According to ML-DFT (r2SCAN), cubic Ca6SnO8 (Fm-3m) has a mean κ_lat at 300 K with no phonon–isotope scattering (r2SCAN phonon BTE) of 9.0 W m⁻¹ K⁻¹.

According to ML-r²SCAN+rVV10, orthorhombic Ca7Zr8ZnTe24 (Fmm2) (300 K) has an isotopically pure κ_ph of 1.10 W m⁻¹ K⁻¹.

According to ML-DFT (r2SCAN), rhombohedral ZnTi3O7 (R3) (temperature: 300) has a mean κ_lat at 300 K with no phonon–isotope scattering (r2SCAN phonon BTE) of 4.0 W m⁻¹ K⁻¹.

At the ML-r²SCAN+rVV10 level, BeCdTeS (R3m) shows a mean κ_lat at 300 K with no phonon–isotope scattering (r2SCAN phonon BTE) of 10.2 W m⁻¹ K⁻¹.

According to ML-r²SCAN+rVV10, monoclinic ordered Al0.5Ga0.5Te (Pm) has a mean κ_lat at 300 K with no phonon–isotope scattering (r2SCAN phonon BTE) of 9.4 W m⁻¹ K⁻¹.

According to ML-r²SCAN+U+rVV10, tetragonal Cs2HgMnF6 (P4/nmm) (300 K) has an isotopically pure κ_ph of 1.03 W m⁻¹ K⁻¹.

According to ML-DFT (r2SCAN), Zn3TeS2 (Cc) (at 300 K) has an isotopically pure κ_ph of 13.6 W m⁻¹ K⁻¹.

At the ML-DFT (r2SCAN) level, Na2BeSiSe4 (I-42m) shows a mean κ_lat at 300 K with no phonon–isotope scattering (r2SCAN phonon BTE) of 1.42 W m⁻¹ K⁻¹.

At the ML-DFT (r2SCAN) level, monoclinic RbGaSi7P2 (P2_1/m) (temperature: 300) shows a mean κ_lat at 300 K with no phonon–isotope scattering (r2SCAN phonon BTE) of 9.5 W m⁻¹ K⁻¹.

At the ML-r²SCAN+rVV10 level, orthorhombic GePtSe3O (Cmm2) (temperature: 300) shows a mean κ_lat at 300 K with no phonon–isotope scattering (r2SCAN phonon BTE) of 12.6 W m⁻¹ K⁻¹.

At the ML-DFT (r2SCAN) level, Cu3VSe2S2 (Cmm2) (at 300 K) shows an isotopically pure κ_ph of 8.5 W m⁻¹ K⁻¹.

According to ML-r²SCAN+rVV10, AuSiSe2 (P2/c) (at 300 K) has an isotopically pure κ_ph of 1.73 W m⁻¹ K⁻¹.

At the ML-DFT (r2SCAN) level, CsBa4LaSe6 (I41/amd) (temperature: 300) shows a mean κ_lat at 300 K with no phonon–isotope scattering (r2SCAN phonon BTE) of 2.51 W m⁻¹ K⁻¹.

According to ML-DFT (r2SCAN), monoclinic Mg6Ga4Sn9O30 (P2_1) (300 K) has an isotopically pure κ_ph of 7.7 W m⁻¹ K⁻¹.

At the ML-r²SCAN+rVV10 level, CuAlGeSe4 (I-4) shows a mean κ_lat at 300 K with no phonon–isotope scattering (r2SCAN phonon BTE) of 6.9 W m⁻¹ K⁻¹.

According to ML-DFT (r2SCAN), CaBe2Zn4S7 (P1) has a mean κ_lat at 300 K with no phonon–isotope scattering (r2SCAN phonon BTE) of 5.2 W m⁻¹ K⁻¹.

According to ML-DFT (r2SCAN), Lu3FeO6 (Cmc21) has a mean κ_lat at 300 K with no phonon–isotope scattering (r2SCAN phonon BTE) of 4.8 W m⁻¹ K⁻¹.

At the ML-r²SCAN+rVV10 level, tetragonal Rb3InSe4 (P4/nbm) (300 K) shows an isotopically pure κ_ph of 0.60 W m⁻¹ K⁻¹.

According to ML-r²SCAN+rVV10, CsScCdSe3 (Cmcm) has a mean κ_lat at 300 K with no phonon–isotope scattering (r2SCAN phonon BTE) of 1.33 W m⁻¹ K⁻¹.

At the ML-r²SCAN+rVV10 level, orthorhombic Ag48PbS23 (Amm2) (300 K) shows an isotopically pure κ_ph of 0.33 W m⁻¹ K⁻¹.

At the ML-DFT (r2SCAN) level, rhombohedral AlBiCa2O6 (R3) (300 K) shows an isotopically pure κ_ph of 6.3 W m⁻¹ K⁻¹.

At the ML-DFT (r2SCAN) level, monoclinic Mg(IO3)2 (magnesium iodate) (P2_1) (temperature: 300) shows a mean κ_lat at 300 K with no phonon–isotope scattering (r2SCAN phonon BTE) of 2.40 W m⁻¹ K⁻¹.

At the ML-r²SCAN+rVV10 level, trigonal ordered MgIn2Se1.5S2.5 (P3m1) shows a mean κ_lat at 300 K with no phonon–isotope scattering (r2SCAN phonon BTE) of 5.0 W m⁻¹ K⁻¹.

At the ML-DFT (r2SCAN) level, Ba4GeO6 (R-3c) shows a mean κ_lat at 300 K with no phonon–isotope scattering (r2SCAN phonon BTE) of 2.24 W m⁻¹ K⁻¹.

According to ML-DFT (r2SCAN), 2H-NaTaS2 (temperature: 300) has a mean κ_lat at 300 K with no phonon–isotope scattering (r2SCAN phonon BTE) of 15.8 W m⁻¹ K⁻¹.

According to ML-DFT (r2SCAN), Mg2C (Fm-3m) has a mean κ_lat at 300 K with no phonon–isotope scattering (r2SCAN phonon BTE) of 28.9 W m⁻¹ K⁻¹.

At the ML-DFT (r2SCAN) level, rhombohedral BaSiN2 (R3) shows a mean κ_lat at 300 K with no phonon–isotope scattering (r2SCAN phonon BTE) of 5.4 W m⁻¹ K⁻¹.

According to ML-DFT (r2SCAN), monoclinic BaNi3SnSO5 (Cc) (300 K) has an isotopically pure κ_ph of 1.81 W m⁻¹ K⁻¹.

At the ML-r²SCAN+rVV10 level, tetragonal Ba2MgSi2Te7 (P-42_1m) shows a mean κ_lat at 300 K with no phonon–isotope scattering (r2SCAN phonon BTE) of 0.88 W m⁻¹ K⁻¹.

At the ML-DFT (r2SCAN) level, rhombohedral Te4Zn7Sn6Sb10 (R3m) shows a mean κ_lat at 300 K with no phonon–isotope scattering (r2SCAN phonon BTE) of 5.2 W m⁻¹ K⁻¹.

At the ML-r²SCAN+rVV10 level, orthorhombic Li5AlTe4 (Pmmn) (300 K) shows an isotopically pure κ_ph of 1.96 W m⁻¹ K⁻¹.

At the ML-DFT (r2SCAN) level, tetragonal Cd3SnSe4 (I-42m) (temperature: 300) shows a mean κ_lat at 300 K with no phonon–isotope scattering (r2SCAN phonon BTE) of 1.31 W m⁻¹ K⁻¹.